# Estimates from a network trained on simulations for real and hypothetical materials (not calculations)

| crystal | method | remark | electron barrier [eV] |
|---|---|---|---|
| FeCo2Si in contact with Si(111) | ML-r2SCAN with HSE06 band edges | this method failed a lab check | 0.51 |
| RhPb2 on AlN(10-10) | ML-r2SCAN with HSE06 band edges | this method failed a lab check | 3.10 |
| CuAl in contact with Cd2SeTe(001) | ML-r2SCAN with HSE06 band edges | this method failed a lab check | -0.12 |
| PdSn3 in contact with Si(100), with interfacial S | ML-r2SCAN with HSE06 band edges | this method failed a lab check | 0.50 |
| Ti3Ir in contact with InGaAs2(001) | ML-r2SCAN with HSE06 band edges | this method failed a lab check | -0.12 |
| Nb3Ir in contact with α-Ga2O3(0001) | ML-r2SCAN with HSE06 band edges | this method failed a lab check | 0.41 |
| ReB2 on AlN(000-1) | ML-r2SCAN with HSE06 band edges | this method failed a lab check | 2.29 |
| V2H in contact with GaN(000-1) | ML-r2SCAN with HSE06 band edges | this method failed a lab check | 0.85 |